{"formula": "amorphous Fe41B18Ni26Mn15", "xc": "ML-r2SCAN", "remark": "a learned potential made the glass; the modulus is about 15% above a fully relaxed glass's", "Young's modulus [GPa]": 152}
{"formula": "amorphous ITZO (Zn:In:Sn = 56:23:21)", "xc": "ML-r2SCAN+rVV10", "remark": "a learned potential made the glass", "Young's modulus [GPa]": 107}
{"formula": "amorphous Ga-Te-In-Se (33 at.% Te, 26 at.% In and 8 at.% Se, balance Ga)", "xc": "ML-r2SCAN+rVV10", "remark": "a learned potential made the glass", "Young's modulus [GPa]": 40.0}
{"formula": "amorphous Si6Te70Se24", "xc": "ML-r2SCAN+rVV10", "remark": "a learned potential made the glass", "Young's modulus [GPa]": 17.4}